Compound; Symmetry; Method; Static εr
KLiF2; No. 63; ML-r²SCAN and HSE06; 6.2
CsBr; No. 225; ML-r²SCAN and r²SCAN+rVV10; 5.0
SrCuF4; No. 111; ML-r²SCAN and r²SCAN+rVV10; 8
MgSb2F8; No. 194; ML-r²SCAN+U+rVV10 and HSE06; 9
Ag2In2TeSe3; No. 5; ML-r²SCAN and r²SCAN+rVV10; 12
Ge4Sb2Pb3S12; No. 166; ML-r²SCAN and r²SCAN+rVV10; 46
In2AlAsP2; P1; ML-r²SCAN and r²SCAN+rVV10; 12
La3N2F3; No. 12; ML-r²SCANh; 19
InSbO3; No. 148; ML-r2SCAN; 9
GdInTeO6; No. 150; ML-r²SCAN and HSE06; 12
MgBeSi2As4; No. 82; ML-r²SCANh; 11
Sr2CaGa2O6; No. 7; ML-PBE0; 13
MnF5; No. 57; ML-r²SCAN+U and HSE06; 5.5
Sr2FeSbS5; No. 62; ML-r²SCAN+rVV10, with PBEsol+U's ε∞; 16
KBiW2O8; No. 82; ML-r2SCAN; 28
CrAl3O6; No. 146; ML-r²SCAN+U; 10
YH2F; No. 166; ML-r²SCAN and r²SCAN+rVV10; 13
BaHoCuCoO5; No. 99; ML-r²SCAN+U and HSE06; 17
Cd3In2GaCuTe4Se4; No. 14; ML-r²SCAN and r²SCAN+rVV10; 11
ZnIn2SiHg2S7; No. 44; ML-r2SCAN; 15
Mn2FeNbO6; No. 146; ML-r²SCAN+U and HSE06; 28
Cu4B4TeSe7; No. 3; ML-HSE06; 9
Sn3(NbO4)2; No. 62; ML-r2SCAN; 40
Gd2Si3O9; No. 176; ML-r²SCANh; 8